Machine-learning estimates, not calculations

| compound | theory | remark | ideal work of separation [J m-2] |
|---|---|---|---|
| PtAs$_{2}$(100) (Pa-3) grown on Si(100) (Fd-3m) | estimated r2SCAN+rVV10 | - | 2 |
| Fd-3m Co3O4(100) on Pbca PdSe2(001) | estimated r2SCAN+rVV10 | - | 0.95 |
| I4/mmm MoSi2(001) on Fm-3m ScN(100) | estimated r2SCAN+rVV10 | this method failed a lab check: work of separation | 3.22 |
| Pb(001)/Y-terminated YB$_{2}$(0001) | estimated r2SCAN+rVV10 | this method has passed no lab check, and failed one on pairs that react | 1.67 |